Output of a DFT surrogate for known or invented materials.

amorphous 51Nb2O5·49Al2O3 | ML-DFT (r2SCAN) (remark: a learned potential made the glass) | static relative permittivity: 15
Ba2Ta6O15(GeO3)2 [C2/m, no. 12], Ba_i diffusion, ion charge: 2, path: the easiest | ML-r²SCAN on a learned potential's paths | Em: 4.0 eV
amorphous B44Hf34W22 oxide | ML-r²SCAN with HSE06's shift (remark: a learned potential made the glass; this method failed a lab check) | estimated Tauc band gap: 4.4 eV
K3AgS2 [R-3c, no. 167] | ML-r²SCAN+rVV10 | shear modulus G: 9 GPa
BaSr2Y2Cu2PtO10 [Cm, no. 8] | ML-hybrid DFT (HSE06) | ε_inf: 4.3
MgZn7Te8 [F-43m, no. 216] | ML-hybrid DFT (HSE06) | estimated bandgap energy: 2.3 eV
LiZnP(110)/Th3N4(0001) interface | ML-r²SCAN+rVV10 (remark: this method failed a lab check) | work of separation: 1.0 J m-2
P-4m2 AlGaAs2(001) [zincblende (100)] on F-43m ZnSe(110) | ML-r²SCAN+rVV10 with HSE06 band edges | hole barrier from AlGaAs2 into ZnSe: 0.7 eV